Estimated by a model fitted to DFT

Task: estimate the surrogate r2SCAN+rVV10 result for a hexagonal LaGa2 (0001)/cubic LuRh2 (110) junction.
Answer: work of separation (WoS) 3.67 J/m2

Q: What does surrogate r2SCAN+rVV10 give for I4/mcm Ta5Si3(110) on I4/mmm In(001)?
A: The work of separation (WoS) is 2.51 J/m2.

Q: What does surrogate r2SCAN+rVV10 give for a cubic LuS (100)/rhombohedral Bi (0001) junction?
A: The work of separation (WoS) is 0.83 J/m2.

Task: estimate the surrogate r2SCAN+rVV10 result for a tetragonal MoSi2 (001)/cubic Th (111) junction.
Answer: work of separation (WoS) 3.54 J/m2

Task: estimate the surrogate r2SCAN+rVV10 result for a cubic ScAl3 (111)/cubic Co2MnGe (110) junction.
Answer: work of separation (WoS) 3.45 J/m2

Task: estimate the surrogate r2SCAN+rVV10 result for a tetragonal In (110)/tetragonal MgGeAs2 (110) junction (remark: this method failed a lab check: work of separation).
Answer: work of separation (WoS) 0.99 J/m2

Task: estimate the surrogate r2SCAN+rVV10 result for I41/amd BaCu2O2(100) on R-3m RbLuO2(0001).
Answer: work of separation (WoS) 0.37 J/m2

Task: estimate the surrogate r2SCAN+rVV10 result for I4/mmm NbGa3(101) on P6222 NbGe2(10-10).
Answer: work of separation (WoS) 2.94 J/m2

Q: What does surrogate r2SCAN+rVV10 give for a tetragonal MnGa (001)/trigonal CaMg2As2 (10-11) junction (remark: this method failed a lab check: work of separation)?
A: The work of separation (WoS) is 1.36 J/m2.

Task: estimate the surrogate r2SCAN+rVV10 result for a cubic Ta (110)/cubic TiTc (111) junction.
Answer: work of separation (WoS) 4.84 J/m2

Q: What does surrogate r2SCAN+rVV10 give for a cubic Ni3Si (111)/cubic AlSb (111)B junction (remark: this method failed a lab check: work of separation)?
A: The work of separation (WoS) is 2.26 J/m2.

Q: What does surrogate r2SCAN+rVV10 give for a tetragonal AgLaOS (102)/tetragonal Cu2CdGeSe4 (001) junction?
A: The work of separation (WoS) is 0.76 J/m2.